# Neural-network predictions (not first-principles results)

1. intermetallic TaNb3Ir5Ga (012) (P2/m, monoclinic): ML-RPBE RPBE-calculated adsorption energy E_ads for OH -1.12 eV
2. Mg8Bi3Sb3 (magnesium bismuth antimonide) (C2, monoclinic), (111) face: ML-r²SCAN E_ad of S using r²SCAN -1.22 eV
3. SrAg2SiS4 (010) (I222, orthorhombic): an ML model of the study of adsorption in HSE06+D4 (starting from r2SCAN's structures) HSE06-D4 adsorption energy of OH 0.64 eV
4. CoAl (Pm-3m), (110) surface: an ML model of the study of adsorption in HSE06 (starting from r2SCAN's structures) sulfur adsorption energy calculated with the HSE06 hybrid functional -1.98 eV
5. Rh2GaAs (rhodium gallium arsenide) (C2/m, monoclinic), (001) face: ML-RPBE E_ads(O) from RPBE 1.00 eV
6. Ni (0001) (P6_3/mmc, hexagonal): ML-RPBE E_ads(H) from RPBE -0.41 eV
7. intermetallic ErPt2Cu (10-13) (P6_3/mmc, hexagonal): ML-RPBE E_ads(H) from RPBE -0.52 eV
8. WC (tungsten carbide) (P-6m2, hexagonal), (0001) face: an ML model of the study of adsorption in HSE06 (starting from r2SCAN's structures) carbon adsorption energy calculated with the HSE06 hybrid functional 1.20 eV
9. Y4P3Se (112) (I4/mmm, tetragonal): an ML model of the study of adsorption in HSE06+D4 (starting from r2SCAN's structures) HSE06-D4 adsorption energy of CO -0.86 eV
10. Fe2CoSb3 (R3c), (11-20) surface: ML-RPBE E_ads(H) from RPBE -0.32 eV
11. GaTa4Te8 (gallium tantalum telluride) (R3m, rhombohedral), (11-20) face: an ML model of the study of adsorption in HSE06+D4 (starting from r2SCAN's structures) adsorption energy ΔE_C calculated with HSE06+D4 2.82 eV
12. Pt8AlSi2 (platinum aluminum silicide) (Immm, orthorhombic), (123) face: ML-BEEF-vdW, on RPBE's structures BEEF-vdW nitrogen adsorption energy E_ads 0.37 eV
13. Ti2AlC (titanium aluminum carbide) (P6_3/mmc, hexagonal), (0001) face: an ML model of the study of adsorption in HSE06 (starting from r2SCAN's structures) hydrogen adsorption energy calculated with the HSE06 hybrid functional -1.61 eV
14. Ti5O2 (titanium oxide) (C2/c, monoclinic), (20-1) face: an ML model of the study of adsorption in HSE06+D4 (starting from r2SCAN's structures) HSE06-D4 adsorption energy of OH -2.77 eV
15. intermetallic Y6Co3Ni (010) (Pmn2_1, orthorhombic): an ML model of the study of adsorption in HSE06 (starting from r2SCAN's structures) hydrogen adsorption energy calculated with the HSE06 hybrid functional -1.03 eV
16. Ti2TlN (titanium thallium nitride) (Cmcm, orthorhombic), (011) face: ML-RPBE E_ads(H) from RPBE -0.49 eV